Properties predicted by machine learning:

ML-DFT-r2SCAN run on LaSn/a-Al2O3 interface, with 2 interfacial O atoms per nm² (remark: a learned potential made the glass; this method failed a lab check) finished: effective gate work function φm,eff = 3.43 eV
ML-DFT-r2SCAN run on Mo3Lu/a-HfSiO4 interface (remark: a learned potential made the glass; this method failed a lab check) finished: effective gate work function φm,eff = 3.82 eV
ML-DFT-r2SCAN run on AlSi3/a-Al2O3 interface, with 2 interfacial O atoms per nm² (remark: a learned potential made the glass; this method failed a lab check) finished: effective gate work function φm,eff = 3.81 eV
ML-DFT-r2SCAN run on largely disordered LuW/a-HfO2 interface (remark: a learned potential made the glass; this method failed a lab check) finished: effective gate work function φm,eff = 3.44 eV
ML-DFT-r2SCAN run on crystalline Ta3Tc on amorphous HfO2 with 2 O/nm² between them (remark: a learned potential made the glass; this method failed a lab check) finished: effective gate work function φm,eff = 3.87 eV
ML-DFT-r2SCAN run on NiHf3 on amorphous Al2O3 (remark: a learned potential made the glass; this method failed a lab check) finished: effective gate work function φm,eff = 3.68 eV
ML-DFT-r2SCAN run on PtV/a-ZrO2 interface (remark: a learned potential made the glass; this method failed a lab check) finished: effective gate work function φm,eff = 4.30 eV
ML-DFT-r2SCAN run on crystalline NbHf/a-ZrO2 interface (remark: a learned potential made the glass; this method failed a lab check) finished: effective gate work function φm,eff = 3.63 eV